Machine-learning estimates, not calculations

formula & space group & system & functional & remark & result \\
\hline
wurtzite zinc oxide & - & germanium–indium complex (Ge$_{Zn}$–In$_{Zn}$) & surrogate HSE06 & shallow levels aren't counted & transition level above valence band (+2/+1) 1.98 eV \\
rhombohedral LaAlO3 & R-3c & N on O's site next to Sn on La's site & estimated HSE06 & shallow levels aren't counted & transition level above valence band (+5/+4) 0.22 eV \\
diamond cubic silicon & - & chlorine–lithium complex (Cl$_{i}$–Li$_{i}$) & ML-HSE06 & shallow levels aren't counted & transition level above valence band (+1/0) 0.82 eV \\
cubic yttria & Ia$\bar{3}$ & chlorine–zinc complex (Cl$_{O}$–Zn$_{Y}$) & ML-predicted HSE06 & shallow levels aren't counted & transition level above valence band (+1/0) 0.83 eV \\
bixbyite In2O3 & Ia-3 & La on In's site next to Sn on In's site & estimated HSE06 & shallow levels aren't counted & transition level above valence band (+2/+1) 0.14 eV \\
monoclinic hafnia & - & lanthanum–lithium complex (La$_{Hf}$–Li$_{Hf}$) & estimated HSE06 & shallow levels aren't counted & transition level above valence band (-1/-2) 1.42 eV \\
hexagonal boron nitride & - & beryllium–tantalum complex (Be$_{B}$–Ta$_{B}$) & ML-HSE06 & shallow levels aren't counted & transition level above valence band (+1/0) 3.18 eV \\
ordered Hf$_{0.5}$Zr$_{0.5}$O$_{2}$ & Pc & indium–vacancy complex (In$_{Hf}$–V$_{Hf}$), compositionally ordered alloy & estimated HSE06 & shallow levels aren't counted & transition level above valence band (-3/-5) 2.17 eV \\
diamond (carbon) & - & boron–vacancy complex (B$_{C}$–V$_{C}$) & surrogate HSE06 & shallow levels aren't counted & transition level above valence band (-2/-3) 4.78 eV \\
InGaZnO$_{4}$ (IGZO) & P2/m & tungsten–manganese complex (W$_{In}$–Mn$_{i}$), compositionally ordered alloy & estimated HSE06 & shallow levels aren't counted & transition level above valence band (+3/+2) 2.02 eV \\
anatase titanium dioxide & - & beryllium–lanthanum complex (Be$_{Ti}$–La$_{Ti}$) & ML-predicted HSE06 & shallow levels aren't counted & transition level above valence band (0/-1) 1.18 eV \\
zinc blende Si$_{0.5}$Ge$_{0.5}$ & - & gold–antimony complex (Au$_{Si}$–Sb$_{Ge}$), compositionally ordered alloy & ML-estimated HSE06 & shallow levels aren't counted & transition level above valence band (-1/-2) 1.08 eV \\
4H-silicon carbide & - & arsenic–manganese complex (As$_{Si}$–Mn$_{Si}$) & ML-estimated HSE06 & shallow levels aren't counted & transition level above valence band (+1/0) 1.07 eV \\
zinc-blende CdTe & F-43m & As on Cd's site next to Mn on Cd's site & ML-estimated HSE06 & shallow levels aren't counted & transition level above valence band (+1/0) 0.98 eV \\
w-aluminum nitride & - & titanium–hydrogen complex (Ti$_{Al}$–H$_{i}$) & ML-estimated HSE06 & shallow levels aren't counted & transition level above valence band (0/-1) 4.36 eV \\
2H-WS2 & P63/mmc & Sn on W's site next to a vacancy of S & surrogate HSE06 & shallow levels aren't counted & transition level above valence band (0/-1) 0.21 eV \\
monoclinic ZrO2 & P21/c & Se on O's site next to Sr on Zr's site & ML-predicted HSE06 & shallow levels aren't counted & transition level above valence band (+2/0) 1.51 eV \\
diamond-cubic Ge & Fd-3m & interstitial Cl next to interstitial Mn & ML-HSE06 & shallow levels aren't counted & transition level above valence band (+1/0) 0.46 eV \\
quartz-type germania & - & vacancy–nickel complex (V$_{O}$–Ni$_{i}$) & ML-predicted HSE06 & shallow levels aren't counted & transition level above valence band (+1/0) 3.18 eV \\
tetragonal SrTiO3 & I4/mcm & Ag on Sr's site next to Ta on Ti's site & surrogate HSE06 & shallow levels aren't counted & transition level above valence band (+1/0) 0.62 eV \\
C-type scandia & - & copper–chlorine complex (Cu$_{Sc}$–Cl$_{i}$) & surrogate HSE06 & shallow levels aren't counted & transition level above valence band (-1/-2) 3.62 eV \\
rutile tin dioxide & P4$_{2}$/mnm & zinc–fluorine complex (Zn$_{Sn}$–F$_{i}$) & ML-estimated HSE06 & shallow levels aren't counted & transition level above valence band (+1/0) 0.42 eV \\
MgO (magnesium oxide) & Fm$\bar{3}$m & sodium–strontium complex (Na$_{Mg}$–Sr$_{Mg}$) & ML-predicted HSE06 & shallow levels aren't counted & transition level above valence band (0/-1) 0.66 eV \\
beta-Si3N4 & P63/m & Mn on Si's site next to interstitial O & ML-predicted HSE06 & shallow levels aren't counted & transition level above valence band (-1/-2) 3.03 eV \\
zinc-blende ZnS & F-43m & O on S's site next to interstitial F & surrogate HSE06 & shallow levels aren't counted & transition level above valence band (+1/0) 0.24 eV \\
alpha-aluminum oxide & - & rhenium–tellurium complex (Re$_{Al}$–Te$_{O}$) & ML-HSE06 & shallow levels aren't counted & transition level above valence band (+1/0) 4.71 eV \\
alpha-gallium nitride & - & boron–boron complex (B$_{Ga}$–B$_{Ga}$) & estimated HSE06 & shallow levels aren't counted & transition level above valence band (+1/0) 0.6 eV \\
ZrSiO4 & I41/amd & Cl on O's site next to N on O's site & estimated HSE06 & shallow levels aren't counted & transition level above valence band (0/-2) 6.01 eV \\
HfSiO4 & I41/amd & Al on Hf's site next to Fe on Si's site & estimated HSE06 & shallow levels aren't counted & transition level above valence band (0/-1) 1.55 eV \\
alpha-quartz silica & - & niobium–vacancy complex (Nb$_{Si}$–V$_{O}$) & ML-predicted HSE06 & shallow levels aren't counted & transition level above valence band (0/-1) 6.04 eV \\